Mn2WO5 [C2/c] by ML-r2SCAN+U → elastic constant (C12) 105 GPa
Mg3In4Zn2 [C2/m, #12] by ML-r2SCAN → elastic constant (C12) 39 GPa
NiRh2Se6 [C2/m, #12] by ML-r2SCAN → elastic constant (C12) 49 GPa
Rh5NiAl6 [Immm, #71] by ML-r2SCAN → elastic constant (C12) 151 GPa